Machine-learning estimates for known or invented materials:

AlGaN<sub>2</sub> (010) [Pmc2<sub>1</sub>] [wurtzite (10-10)]/CaO (100) [Fm-3m] stack by ML-r2SCAN+rVV10 (remark: this method failed a lab check) -> work of separation 1.05 J/m²
Sm<sub>2</sub>OS<sub>2</sub> [P2<sub>1</sub>/c, monoclinic], sulfur self-interstitial, growth conditions most conducive to defect formation by ML-r2SCAN with HSE06 band edges (remark: further charges may be stable) -> formation energy with Fermi level in mid gap 1.52 eV
BaNb<sub>3</sub>V<sub>5</sub>Co<sub>2</sub>O<sub>20</sub> [P-1, triclinic] by ML-r2SCAN+U and HSE06 -> static dielectric constant 18.1
Cu<sub>4</sub>ZnSi<sub>2</sub>Te<sub>7</sub> [Cc, monoclinic], (010) surface by ML-DFT-r2SCAN -> surface energy 0.39 J/m²
Suzuki phase Na<sub>6</sub>CdCl<sub>8</sub>, silver atom occupying a cadmium lattice site by ML-DFT-HSE06 (remark: further charges may be stable) -> transition level above valence band (0/-1) 2.01 eV
CaGa<sub>2</sub>Al<sub>4</sub>SiN<sub>8</sub> [P-1, triclinic] by ML-DFT-HSE06 -> predicted band gap 4.53 eV
Li<sub>2</sub>CO<sub>3</sub> (001)–NiAl (110) interface by ML-r2SCAN+rVV10 (remark: this method failed a lab check) -> work of separation 0.35 J/m²
BaPdO<sub>3</sub> [Pmm2, orthorhombic] by ML-DFT-r2SCAN -> formation energy -1.60 eV per atom
amorphous Nb73Ni27 oxide by ML-DFT-r2SCAN (remark: a learned potential made the glass) -> static dielectric constant 21.5
HfIr<sub>6</sub>Ge<sub>4</sub> [P-6m2, hexagonal] by ML-DFT-r2SCAN -> shear modulus 81 GPa
TaSe<sub>2</sub>/PtSe<sub>2</sub> monolayer by ML-r2SCAN+rVV10 with HSE06 band edges (remark: this method failed a lab check) -> electron barrier 1.29 eV
Sn<sub>2</sub>HIO<sub>6</sub> [P1, triclinic] by ML-DFT-r2SCAN -> mean electron effective mass 0.99 electron masses